A fitted model's guesses for real and hypothetical materials:

Calculations on K4CeH2F10 (space group Cm) with ML-DFT-HSE06 yield an electronic dielectric constant of 2.04.
With ML-r²SCAN and r²SCAN+rVV10, we obtain for antimony(III) oxide (space group P$\bar{1}$, no. 2) an electronic dielectric constant of 4.65.
Calculations on LaMg$_{2}$V$_{5}$O$_{13}$ (space group Cm, no. 8) with ML-DFT-HSE06 yield an electronic dielectric constant of 4.68.
Calculations on SrBi2SiO6 (space group Cmc21) with ML-DFT-HSE06 yield an electronic dielectric constant of 4.09.
With ML-DFT-HSE06, we obtain for V$_{3}$IBr$_{7}$ (space group Cm, no. 8) an electronic dielectric constant of 5.07.
With ML-DFT-HSE06, we obtain for CdAs2 (space group P41212) an electronic dielectric constant of 9.9.
With ML-r²SCAN and r²SCAN+rVV10, we obtain for PNa$_{4}$Be$_{2}$(BO$_{3}$)F$_{2}$ (space group R3, no. 146) an electronic dielectric constant of 2.73.
Calculations on RuCrO4 (space group R3m) with ML-DFT-HSE06 yield an electronic dielectric constant of 11.4.
With ML-DFT-r2SCAN, we obtain for Li$_{6}$O(SO$_{4}$)$_{2}$ (space group Fm$\bar{3}$m, no. 225) an electronic dielectric constant of 2.31.
With ML-DFT-r2SCAN, we obtain for TiGeO$_{4}$ (space group I4$_{1}$/a, no. 88) an electronic dielectric constant of 5.45.
Calculations on K3ZrCdI2Cl5 (space group P1) with ML-r²SCAN and r²SCAN+rVV10 yield an electronic dielectric constant of 3.50.
Calculations on Sr$_{3}$Te$_{2}$S (space group P$\bar{3}$m1, no. 164) with ML-DFT-HSE06 yield an electronic dielectric constant of 5.00.
Calculations on Gd$_{4}$Se$_{4}$IBr$_{3}$ (space group Pm, no. 6) with ML-r²SCAN and r²SCAN+rVV10 yield an electronic dielectric constant of 5.46.
With ML-DFT-r2SCAN, we obtain for Y$_{2}$MnSe$_{4}$ (space group Fd$\bar{3}$m, no. 227) an optical dielectric constant calculated with r2SCAN of 6.24.
Calculations on CsRbSiO$_{3}$ (space group C2/m, no. 12) with ML-PBE0 yield an electronic dielectric constant of 2.47.
With ML-DFT-r2SCAN, we obtain for sodium tantalate (space group R$\bar{3}$, no. 148) an electronic dielectric constant of 3.49.
Calculations on barium magnesium carbonate (space group P$\bar{1}$, no. 2) with ML-DFT-r2SCAN yield an electronic dielectric constant of 2.70.
With ML-DFT-r2SCAN, we obtain for Na$_{3}$Zr$_{2}$ClO$_{6}$ (space group P2/c, no. 13) an electronic dielectric constant of 3.33.
With ML-r²SCAN and HSE06, we obtain for SrCdSi$_{2}$Ag$_{4}$S$_{8}$ (space group Cm, no. 8) an electronic dielectric constant of 5.43.
Calculations on Sr$_{3}$SnTe$_{4}$ (space group P4/mmm, no. 123) with ML-DFT-HSE06 yield an electronic dielectric constant of 9.7.
Calculations on InZrF5 (space group C2/c) with ML-DFT-r2SCAN yield an optical dielectric constant calculated with r2SCAN of 2.78.
Calculations on Lu$_{16}$O$_{23}$ (space group P1, no. 1) with ML-r²SCAN and r²SCAN+rVV10 yield an electronic dielectric constant of 4.18.
Calculations on AuGa$_{3}$O$_{6}$ (space group Pmna, no. 53) with ML-DFT-r2SCAN yield an electronic dielectric constant of 4.55.
With ML-r²SCAN0, we obtain for Sr$_{2}$HgO$_{3}$ (space group C2/c, no. 15) an electronic dielectric constant of 3.62.
With ML-DFT-r2SCAN, we obtain for Zn3MoO6 (space group P21/c) an electronic dielectric constant of 5.65.
Calculations on NiCdTe$_{2}$ (space group P$\bar{4}$m2, no. 115) with ML-DFT-HSE06 yield an electronic dielectric constant of 9.4.
With ML-r²SCAN+U and HSE06, we obtain for Ba3FeMoO7 (space group Pbcn) an electronic dielectric constant of 4.67.
Calculations on Ra$_{4}$Fe$_{2}$Lu$_{3}$Au$_{3}$O$_{18}$ (space group Cm, no. 8) with ML-DFT-r2SCAN yield an optical dielectric constant calculated with r2SCAN of 6.20.
With ML-DFT-HSE06, we obtain for CaMn2As2 (space group P-3m1) an electronic dielectric constant of 8.9.
With ML-r²SCAN and r²SCAN+rVV10, we obtain for Zn4TeSe3 (space group Pnnm) an electronic dielectric constant of 6.85.
Calculations on LaTiRuO$_{6}$ (space group P312, no. 149) with ML-DFT-HSE06 yield an electronic dielectric constant of 5.19.
Calculations on K$_{2}$Ni$_{2}$Si$_{2}$O$_{7}$ (space group P6$_{3}$/mcm, no. 193) with ML-r²SCAN+U and HSE06 yield an electronic dielectric constant of 3.00.